Surrogate-model predictions for known or invented materials (not first-principles results):

K-terminated potassium magnesium fluoride (001)–chromium(110) interface
functional: ML-r2SCAN+rVV10
remark: this method failed a lab check
contact angle: 153 degrees

lithium fluoride (110)–lanthanum(111) interface
functional: ML-r2SCAN+rVV10
remark: this method failed a lab check
contact angle: 104 degrees

hafnium monosilicide (210)–tantalum(110) interface
functional: ML-r2SCAN+rVV10
remark: this method failed a lab check
contact angle: 67 degrees

tantalum hemicarbide (0001)–CuPd(110) interface
functional: ML-r2SCAN+rVV10
remark: this method failed a lab check
contact angle: 0 degrees

tungsten disilicide (001)–lead(001) interface
functional: ML-r2SCAN+rVV10
remark: this method failed a lab check
contact angle: 0 degrees

W(110) on SiC(110) (zinc blende structure)
functional: ML-r2SCAN+rVV10
remark: this method failed a lab check
contact angle: 85 degrees

vanadium carbide (110)–gold(001) interface
functional: ML-r2SCAN+rVV10
remark: this method failed a lab check
contact angle: 10 degrees

potassium magnesium fluoride (110)–palladium(111) interface
functional: ML-r2SCAN+rVV10
remark: this method failed a lab check
contact angle: 133 degrees

Pd-terminated PdCoO2(0001)–indium(101) interface
functional: ML-r2SCAN+rVV10
remark: this method failed a lab check
contact angle: 0 degrees

zirconium nitride (001)–palladium(111) interface
functional: ML-r2SCAN+rVV10
remark: this method failed a lab check
contact angle: 22 degrees

Li-terminated lithium aluminate (101)–nickel monoaluminide (110) interface
functional: ML-r2SCAN+rVV10
remark: this method failed a lab check
contact angle: 128 degrees

calcium fluoride (111)–Pt3Sn(111) interface
functional: ML-r2SCAN+rVV10
remark: this method failed a lab check
contact angle: 138 degrees

yttrium disilicate (110)–nickel(001) interface
functional: ML-r2SCAN+rVV10
remark: this method failed a lab check
contact angle: 122 degrees

anatase-structured titanium dioxide (001)–platinum(111) interface
functional: ML-r2SCAN+rVV10
remark: this method failed a lab check
contact angle: 115 degrees

TaN-terminated ε-TaN-structured tantalum nitride (0001)–CuPd(110) interface
functional: ML-r2SCAN+rVV10
remark: this method failed a lab check
contact angle: 75 degrees

zinc fluoride (110)–lithium(110) interface
functional: ML-r2SCAN+rVV10
remark: this method failed a lab check
contact angle: 10 degrees